InAs/ZnCdSe (Zn fraction 0.1875) heterojunction, coherently strained to (110)-oriented Al0.375Ga0.625Sb by ML-HSE06 + SOC (remark: this method failed a lab check) -> band offset CBM(Zn0.1875Cd0.8125Se) − CBM(InAs) 0.34 eV
In0.1875Ga0.8125As0.5P0.5/AlGaAs (Al fraction 0.875) heterojunction, coherently strained to (001)-oriented AlP by ML-HSE06 + SOC (remark: this method failed a lab check) -> band offset CBM(Al0.875Ga0.125As) − CBM(In0.1875Ga0.8125As0.5P0.5) -0.35 eV
In0.1875Al0.8125As0.1875Sb0.8125/AlAs0.6875P0.3125 on Al0.4375Ga0.5625As0.25Sb0.75(001) by ML-HSE06 + SOC (remark: this method failed a lab check) -> band offset CBM(AlAs0.6875P0.3125) − CBM(In0.1875Al0.8125As0.1875Sb0.8125) -0.66 eV
InGaAs (In fraction 0.375)/In0.25Al0.75As0.375P0.625 heterojunction, coherently strained to (110)-oriented Si0.5625Ge0.4375 by ML-HSE06 + SOC (remark: this method failed a lab check) -> band offset CBM(In0.25Al0.75As0.375P0.625) − CBM(In0.375Ga0.625As) 0.18 eV
Zn0.375Cd0.625Se/Cd0.625Mg0.375Se on InP(001) by ML-HSE06 + SOC (remark: this method failed a lab check) -> band offset CBM(Cd0.625Mg0.375Se) − CBM(Zn0.375Cd0.625Se) 0.19 eV
Al0.5625Ga0.4375As0.1875Sb0.8125/AlAsSb (Sb fraction 0.9375) heterojunction, coherently strained to (001)-oriented Al0.8125Ga0.1875Sb by ML-HSE06 + SOC (remark: this method failed a lab check) -> band offset CBM(AlAs0.0625Sb0.9375) − CBM(Al0.5625Ga0.4375As0.1875Sb0.8125) 0.19 eV
AlAs/ZnSeTe (Te fraction 0.25) heterojunction, coherently strained to (001)-oriented In0.375Al0.625As by ML-HSE06 + SOC (remark: this method failed a lab check) -> band offset CBM(ZnSe0.75Te0.25) − CBM(AlAs) -0.07 eV
InAlAs (In fraction 0.9375)/In0.125Al0.0625Ga0.8125Sb heterojunction, coherently strained to (001)-oriented InP by ML-HSE06 + SOC (remark: this method failed a lab check) -> band offset CBM(In0.125Al0.0625Ga0.8125Sb) − CBM(In0.9375Al0.0625As) 0.88 eV
In0.75Ga0.25As0.375P0.625/Zn0.5625Cd0.1875Mg0.25Se heterojunction, coherently strained to (001)-oriented InP by ML-HSE06 + SOC (remark: this method failed a lab check) -> band offset CBM(Zn0.5625Cd0.1875Mg0.25Se) − CBM(In0.75Ga0.25As0.375P0.625) 0.39 eV
In0.3125Ga0.6875As0.75Sb0.25/In0.375Al0.625As0.125P0.875 heterojunction, coherently strained to (001)-oriented GaAs0.375Sb0.625 by ML-HSE06 + SOC (remark: this method failed a lab check) -> band offset CBM(In0.375Al0.625As0.125P0.875) − CBM(In0.3125Ga0.6875As0.75Sb0.25) 0.49 eV
Al0.75Ga0.25As0.25Sb0.75/Hg0.1875Zn0.25Cd0.3125Mg0.25Se on GaAs(001) by ML-HSE06 + SOC (remark: this method failed a lab check) -> band offset CBM(Hg0.1875Zn0.25Cd0.3125Mg0.25Se) − CBM(Al0.75Ga0.25As0.25Sb0.75) -0.62 eV
Zn0.3125Cd0.6875S0.4375Te0.5625/CdMgSe (Cd fraction 0.6875) heterojunction, coherently strained to (001)-oriented Zn0.25Cd0.75Se by ML-HSE06 + SOC (remark: this method failed a lab check) -> band offset CBM(Cd0.6875Mg0.3125Se) − CBM(Zn0.3125Cd0.6875S0.4375Te0.5625) -0.16 eV
Al0.0625Ga0.9375As0.5625Sb0.4375/InGaAs (In fraction 0.125) heterojunction, coherently strained to (001)-oriented InP by ML-HSE06 + SOC (remark: this method failed a lab check) -> band offset CBM(In0.125Ga0.875As) − CBM(Al0.0625Ga0.9375As0.5625Sb0.4375) -0.34 eV
AlAs0.9375Sb0.0625/In0.8125Al0.0625Ga0.125As0.25P0.75 on GaAs(001) by ML-HSE06 + SOC (remark: this method failed a lab check) -> band offset CBM(In0.8125Al0.0625Ga0.125As0.25P0.75) − CBM(AlAs0.9375Sb0.0625) -0.27 eV
SiGe (Ge fraction 0.5)/Ge heterojunction, coherently strained to (001)-oriented Ge0.875Sn0.125 by ML-HSE06 + SOC (remark: this method failed a lab check) -> band offset CBM(Ge) − CBM(Si0.5Ge0.5) 0.28 eV
AlGaAs (Al fraction 0.75)/In0.625Al0.0625Ga0.3125As heterojunction, coherently strained to (001)-oriented In0.375Al0.625As by ML-HSE06 + SOC (remark: this method failed a lab check) -> band offset CBM(In0.625Al0.0625Ga0.3125As) − CBM(Al0.75Ga0.25As) -0.72 eV
In0.4375Al0.25Ga0.3125As0.625P0.375/GaAs0.0625Sb0.9375 on InAs(001) by ML-HSE06 + SOC (remark: this method failed a lab check) -> band offset CBM(GaAs0.0625Sb0.9375) − CBM(In0.4375Al0.25Ga0.3125As0.625P0.375) 0.36 eV
AlAsP (P fraction 0.6875)/In0.1875Al0.375Ga0.4375As heterojunction, coherently strained to (110)-oriented Ge by ML-HSE06 + SOC (remark: this method failed a lab check) -> band offset CBM(In0.1875Al0.375Ga0.4375As) − CBM(AlAs0.3125P0.6875) 0.29 eV
Al0.5625Ga0.4375As0.3125Sb0.6875/InGaSb (In fraction 0.5625) heterojunction, coherently strained to (001)-oriented In0.625Ga0.375Sb by ML-HSE06 + SOC (remark: this method failed a lab check) -> band offset CBM(In0.5625Ga0.4375Sb) − CBM(Al0.5625Ga0.4375As0.3125Sb0.6875) -0.26 eV
GaAs0.6875Sb0.3125/In0.875Ga0.125P on InAs(110) by ML-HSE06 + SOC (remark: this method failed a lab check) -> band offset CBM(In0.875Ga0.125P) − CBM(GaAs0.6875Sb0.3125) 0.14 eV
In0.875Ga0.125As/In0.75Ga0.25As0.125P0.875 on GaAs(001) by ML-HSE06 + SOC (remark: this method failed a lab check) -> band offset CBM(In0.75Ga0.25As0.125P0.875) − CBM(In0.875Ga0.125As) 0.48 eV
GaP0.875Sb0.125/In0.25Al0.75As0.8125Sb0.1875 on InP(001) by ML-HSE06 + SOC (remark: this method failed a lab check) -> band offset CBM(In0.25Al0.75As0.8125Sb0.1875) − CBM(GaP0.875Sb0.125) 0.48 eV
In0.4375Ga0.5625As0.0625P0.9375/Si0.0625Ge0.9375 on GaAs(110) by ML-HSE06 + SOC (remark: this method failed a lab check) -> band offset CBM(Si0.0625Ge0.9375) − CBM(In0.4375Ga0.5625As0.0625P0.9375) -0.23 eV
In0.3125Al0.0625Ga0.625P/In0.0625Ga0.9375As0.8125P0.1875 on GaAs(110) by ML-HSE06 + SOC (remark: this method failed a lab check) -> band offset CBM(In0.0625Ga0.9375As0.8125P0.1875) − CBM(In0.3125Al0.0625Ga0.625P) -0.25 eV